Estimates from a network trained on simulations for known or invented materials (not simulated directly)

When the interface between Re₂P and InGaP₂(110) is calculated with ML-r²SCAN, the areal energy density of the interface is 1.37 J/m^2.

When the interface between TiP and GaAs(110) is calculated with ML-r²SCAN, the areal energy density of the interface is 1.27 J/m^2.